{"compound": "W24N47Cl", "space_group": "C2", "system": "(100) surface", "method": "ML-r2SCAN", "surface energy γ [J m⁻²]": 1.36}
{"compound": "VFe3Cu14Ni6", "space_group": "P4/mmm", "system": "(111) surface", "method": "ML-r2SCAN+rVV10", "surface energy γ [J m⁻²]": 2.35}
{"compound": "Ag2Ni8Co8Sc3La3", "space_group": "Immm, no. 71", "system": "(010) facet", "method": "ML-r2SCAN", "surface energy γ [J m⁻²]": 1.47}
{"compound": "Zn3Te2S", "space_group": "P3m1", "system": "(01-13) surface", "method": "ML-r2SCAN+rVV10", "surface energy γ [J m⁻²]": 0.43}
{"compound": "Li7AsTe2", "space_group": "Imm2, no. 44", "system": "(013) facet", "method": "ML-r2SCAN", "surface energy γ [J m⁻²]": 0.40}
{"compound": "SnPt3Ge5", "space_group": "P3m1, no. 156", "system": "(10-12) facet", "method": "ML-r2SCAN", "surface energy γ [J m⁻²]": 0.74}
{"compound": "GaHgY3S7", "space_group": "P63, no. 173", "system": "(10-10) facet", "method": "ML-r2SCAN", "surface energy γ [J m⁻²]": 0.55}
{"compound": "ThNi2Co3", "space_group": "Cmmm", "system": "(100) surface", "method": "ML-r2SCAN", "surface energy γ [J m⁻²]": 2.02}
{"compound": "Zr3Si2AsSe3", "space_group": "Pmmn, no. 59", "system": "(111) facet", "method": "ML-r2SCAN", "surface energy γ [J m⁻²]": 0.91}
{"compound": "TmTb3Li4Sb8", "space_group": "F-43m, no. 216", "system": "(111) facet", "method": "ML-PBEsol", "surface energy γ [J m⁻²]": 0.62}
{"compound": "nitrosonium tetrafluoroborate", "space_group": "Pnma, no. 62", "system": "(210) facet", "method": "ML-r2SCAN+rVV10", "surface energy γ [J m⁻²]": 0.21}
{"compound": "Sn7In3Ge2Te13", "space_group": "C2/m, no. 12", "system": "(10-1) facet", "method": "ML-r2SCAN", "surface energy γ [J m⁻²]": 0.20}
{"compound": "SnInSc", "space_group": "R3m, no. 160", "system": "(10-14) facet", "method": "ML-PBEsol", "surface energy γ [J m⁻²]": 0.76}
{"compound": "Li5CuO4", "space_group": "C2/m", "system": "(001) surface", "method": "ML-PBEsol", "surface energy γ [J m⁻²]": 0.47}
{"compound": "IrZn2", "space_group": "Immm", "system": "(110) surface", "method": "ML-r2SCAN+rVV10", "surface energy γ [J m⁻²]": 1.61}
{"compound": "Ba2Rb2SbP", "space_group": "Cmm2, no. 35", "system": "(010) facet", "method": "ML-r2SCAN+rVV10", "surface energy γ [J m⁻²]": 0.34}